Machine-learning estimates, not calculations

1. MoO$_3$ (100) grown on Cu$_3$TaSe$_4$ (110): ML-predicted r2SCAN+rVV10 work of separation 0.4 J/m²
2. Cu$_2$S (100) grown on SrF$_2$ (110): ML-predicted r2SCAN+rVV10 work of separation 0.4 J/m²
3. Ni$_2$Si (001) grown on Si$_2$N$_2$O (010): ML-predicted r2SCAN+rVV10 (remark: this method failed a lab check: work of separation) work of separation 2.4 J/m²
4. Pm-3m ZrIr3(100) on I4mm Pb2ZrTiO6(100) [perovskite (110)]: ML-predicted r2SCAN+rVV10 (remark: this method failed a lab check: work of separation) work of separation 2.5 J/m²
5. Ti$_3$AlN (110) grown on Fe$_3$Al$_2$Si$_4$ (010): ML-predicted r2SCAN+rVV10 work of separation 4.3 J/m²
6. I41/amd WB(001) on I4/mmm SrGa4(103): ML-predicted r2SCAN+rVV10 work of separation 2.2 J/m²
7. InP (100) grown on ZrMo$_2$O$_8$ (001): ML-predicted r2SCAN+rVV10 work of separation 0.5 J/m²
8. YB$_4$ (001) grown on ZnSiN$_2$ (010): ML-predicted r2SCAN+rVV10 (remark: this method failed a lab check: work of separation) work of separation 2.9 J/m²
9. CuZn(110) on Pt-ended PtCoO2(0001) (delafossite structure): ML-predicted r2SCAN+rVV10 (remark: this method has passed no lab check, and failed one on pairs that react) work of separation 4.8 J/m²
10. Fm-3m Al(100) on P4/mbm Nb3B2(111): ML-predicted r2SCAN+rVV10 work of separation 3.8 J/m²
11. LiC (011) grown on cubic C (100): ML-predicted r2SCAN+rVV10 work of separation 1.5 J/m²
12. Ta$_2$Si (112) grown on LiGa (111): ML-predicted r2SCAN+rVV10 work of separation 2.2 J/m²
13. TaSe$_3$ (10$\bar{1}$) grown on YB$_4$ (100): ML-predicted r2SCAN+rVV10 work of separation 1.3 J/m²
14. Be (0001)/N-terminated Ta$_2$N (0001): ML-predicted r2SCAN+rVV10 (remark: this method has passed no lab check, and failed one on pairs that react) work of separation 2.8 J/m²
15. V$_3$Si (110) grown on TiSe (10$\bar{1}$0): ML-predicted r2SCAN+rVV10 work of separation 3.1 J/m²
16. Pd (111) grown on ZrS$_2$ (0001): ML-predicted r2SCAN+rVV10 (remark: this method failed a lab check: work of separation) work of separation 1.5 J/m²
17. LiPd (10$\bar{1}$0) grown on Co$_2$MnSi (110): ML-predicted r2SCAN+rVV10 work of separation 3.8 J/m²
18. BiInO$_3$ (100) grown on Ca$_3$WO$_6$ (10$\bar{1}$): ML-predicted r2SCAN+rVV10 work of separation 2.1 J/m²
19. CuMnAs (100) grown on CoSi$_2$ (111): ML-predicted r2SCAN+rVV10 work of separation 3 J/m²
20. AuSn$_4$ (010) grown on NbO (100): ML-predicted r2SCAN+rVV10 work of separation 2.3 J/m²
21. Ac(111) (Fm3̄m)/K₂PtCl₆(111) (Fm3̄m) interface: ML-predicted r2SCAN+rVV10 (remark: this method failed a lab check: work of separation) work of separation 3 J/m²
22. Cu$_3$Au (111) grown on MgAg (110): ML-predicted r2SCAN+rVV10 work of separation 2.6 J/m²
23. ErSb (100) grown on Mo$_3$Al$_2$C (100): ML-predicted r2SCAN+rVV10 work of separation 2.3 J/m²
24. LaMg$_3$ (110) grown on Na (110): ML-predicted r2SCAN+rVV10 work of separation 0.8 J/m²